Predictions of a model fitted to DFT for materials that may not exist.

We ran ML-r²SCAN+rVV10 on Ba$_2$Ti$_2$PbC$_2$O$_{12}$ [Fm$\bar{3}$m, no. 225] and found that its effective mass of holes is 2.09 m_e. We ran ML-DFT (r2SCAN) on Sm2S3 [C2/m] (remark: 4f levels left out) and found that its predicted band gap E$_g$ is 1.95 eV. When Rb$_3$AuF$_6$ [P2$_1$/c, no. 14] is calculated with ML-r²SCAN+rVV10, the predicted band gap E$_g$ is 2.47 eV. When amorphous SiO2/HfO2 with an oxide layer of 50% Pb and 50% Zr is calculated with ML-DFT (r2SCAN) (remark: a learned potential made the glass; this method failed a lab check; the HfO2 is largely crystalline), the Vth change is -0.528 V. When the PdSb/GaN (0001) interface is calculated with ML-DFT (r2SCAN), the specific interfacial energy is 1.52 J m-2. When Zr and Pd on each other's sites in ZrPd$_8$ [I4/mmm, no. 139] (charge: 0) is calculated with ML-DFT (r2SCAN), the ΔE for site exchange of a nearby atom pair is 1.34 eV. We ran ML-r²SCAN+rVV10 on C14H14B2Cl2O12Pt [P-1] and found that its predicted band gap E$_g$ is 2.34 eV. We ran ML-DFT (r2SCAN) on Na8Si3GeO12 [C2/m] (remark: without LO-TO splitting) and found that its highest Γ-point phonon frequency is 1036 cm^-1. We ran ML-r²SCAN+rVV10 with HSE06 band edges on the cubic Li$_2$S (111)/cubic C (110) interface, coincidence cell 3 and found that its VBO (film relative to the substrate) is 0.92 eV. When monolayer BiOCl supported on VTe$_2$ is calculated with ML-r²SCAN+rVV10, the rigid work of separation is 0.22 J m-2. When Cu2HgSnTe2Se2 [C2] is calculated with ML-DFT (r2SCAN), the shear modulus is 21.1 GPa. When PrSmTe$_3$ [Pnma, no. 62] is calculated with ML-hybrid DFT (HSE06) (remark: 4f levels left out), the predicted band gap E$_g$ is 0.49 eV. We ran ML-r²SCAN+rVV10 on amorphous Fe71Ta29 oxide (remark: a learned potential made the glass) and found that its mass per unit volume is 6.34 g/cc. When the In$_{0.3125}$Ga$_{0.6875}$As$_{0.375}$P$_{0.625}$–InP heterointerface, coherently strained to (001)-oriented InP is calculated with ML-HSE06 + spin-orbit coupling (remark: this method failed a lab check), the VBO (first layer relative to the second layer) is 0.38 eV. We ran ML-r²SCAN with HSE06 band edges on the VNi$_3$/GaN (000$\bar{1}$) interface (remark: this method failed a lab check) and found that its Schottky barrier Φ$_n$ is 1.00 eV. When ZnMn$_3$Cr$_8$S$_{16}$ [R3m, no. 160] is calculated with ML-r²SCAN+rVV10, the predicted band gap E$_g$ is 1.12 eV.